About these data: all values are estimated by a machine-learned model of the named method and are neither calculated nor measured. Some random noise has been added.

Turning to the Sb_Si substitutional defect located at the Si(110)/TaRh3 boundary (remark: an idealized interface), the surrogate r2SCAN meta-GGA segregation energy (minimum dopant energy over interface sites minus its energy within the semiconductor) amounts to -1.3 eV.
The table lists the surrogate r2SCAN+rVV10 work of separation after relaxation for N-terminated TaN(11-21) (ε-TaN type) coated with Ni(001), with 1.4e15 C atoms per square centimetre at the boundary (remark: this method has passed no lab check, and failed one on pairs that react) as 1.9 J/m².
What does surrogate HSE06 hybrid DFT give for the binding energy (positive if they attract) (between neutral defects) of substitutional beryllium on the titanium site complexed with substitutional zirconium on the titanium site (Be_Ti–Zr_Ti) in antiferrodistortive SrTiO3? about 0.8 eV.
For a single Cl interstitial at the junction of Ta0.7Ga0.3O2.2 and Si(100) (remark: an idealized interface; a learned potential made the glass), the surrogate r2SCAN meta-GGA interface segregation energy (referenced to the dopant inside the semiconductor, negative if the best interface site attracts it) is -4.90 eV.
Result for CuPd(110) on SiO2(111) (α-cristobalite type) with N at a dose of 1.9e14 cm^-2 where the two meet (remark: this method failed a lab check: a work of adhesion's change between two substrates), surrogate r2SCAN+rVV10 level, relaxed work of adhesion: about 0.91 J/m².
For Mg$_{Al}$-Se$_{As}$ in zinc-blende AlAs, the association energy for neutral pair from neutral constituents (positive = bound) expected from surrogate HSE06 hybrid DFT is about 2.3 eV.
For the dopant segregation energy (best interface site relative to the semiconductor interior, negative if the interface is preferred) for a substitutional S atom sitting between the ZrGe2 (C49) film and the Si(100) surface (remark: an idealized interface), the surrogate r2SCAN meta-GGA value is about -2.60 eV.
Estimated segregation energy per atom (most stable interface position minus a position inside the semiconductor) for the Nb_i defect at an interface site in the IrSn2 (relaxed from COD 9009019)/Si(110) stack (remark: an idealized interface) (surrogate r2SCAN meta-GGA): -1.6 eV.
Turning to a single Fe interstitial where ErS (relaxed from COD 1527342) meets Si(111) (remark: an idealized interface), the surrogate r2SCAN meta-GGA segregation energy (minimum dopant energy over interface sites minus its energy within the semiconductor) amounts to about -1.0 eV.
Surrogate r2SCAN+rVV10 relaxed work of separation (impurity left on the energetically preferred surface) for TiAl(101)/Ti-terminated Mn5Si3-type Ti5Si3(0001) with N at a coverage of 1/4 ML between film and substrate (remark: this method has passed no lab check, and failed one on pairs that react): 3.1 J/m².
For a system consisting of a single Cu interstitial where Mo3Si meets Si(111) (remark: an idealized interface), the surrogate r2SCAN meta-GGA best-site segregation energy is -1.3 eV.
The work of separation for the Mo(110)/ζ-Fe2N-type W2C(111) interface after the addition of H at a coverage of 0.43 ML (remark: this method has passed no lab check, and failed one on pairs that react), according to surrogate r2SCAN+rVV10, is 3.59 J/m².
